None of the values below was calculated or measured; each is a machine-learned estimate of what the named method would yield. Some random noise has been added.

The ML-HSE06 interstitial detachment energy (cost of moving the added interstitial far from the cluster, all species neutral) for Nb at an interstitial site added to the dopant-decorated vacancy Zn2V in Ge (Fd-3m) is about 2.4 eV.
The ML-HSE06 trapping energy (energy released when the neutral cluster binds one more neutral interstitial) for a dopant-vacancy complex of composition Te2V in silicon after capturing an extra S atom between lattice sites is 3.2 eV.
With the ML-HSE06 functional, the cluster binding energy (isolated neutral vacancy and dopants minus the neutral cluster) for a vacancy whose nearest neighbours include three In and one Mg in Si (Fd-3m) works out to 6.7 eV.
For Ge (Fd-3m) containing the Zn_i defect and Br substituting for Ge as nearest neighbours, we find the ML-HSE06 association energy (energy released on pairing, with all species neutral) to be 2.3 eV.
The short answer is that the ML-HSE06 pair binding strength (energy by which the neutral pair lies below its separate neutral constituents) for an interstitial Mn atom adjacent to a substitutional In atom in Ge is 1.3 eV.
Here the binding energy (neutral pair relative to its separate neutral parts, positive if bound) for a pair of adjacent defects in germanium comprising a single Ca atom replacing Ge and a single Mn atom replacing Ge is given by ML-HSE06 as 1.3 eV.
The ML-HSE06 association energy (energy released on pairing, with all species neutral) for a pair of adjacent defects in germanium comprising the O interstitial and one Ag atom in an interstitial position is about 0.3 eV.
Density functional theory with ML-HSE06 puts the interstitial trapping energy for S at an interstitial site held at a monovacancy with three P substituted in its first shell in silicon (remark: all defects neutral) at about 2.46 eV.
For a system consisting of the Ga_Si substitutional defect paired with a single Br atom replacing Si at nearest-neighbour distance in Si, the ML-HSE06 pair dissociation energy (energy needed to split the neutral pair into isolated neutral defects) is 1.85 eV.
As for a dopant-vacancy complex of composition InP2V in Ge (Fd-3m), the total neutral-cluster binding energy with ML-HSE06 comes out at about 4.1 eV.
When a complex of one Sb atom in place of a host Si atom and substitutional Co on the Si site at nearest-neighbour separation in SiGe is treated with ML-HSE06, the neutral-pair binding energy is 1.6 eV.
Modelling one Hf atom in an interstitial position held at a complex of one vacancy and three Te on adjoining lattice sites in silicon with ML-HSE06, one finds that the trapping energy (energy released when the neutral cluster binds one more neutral interstitial) is about 1.2 eV.
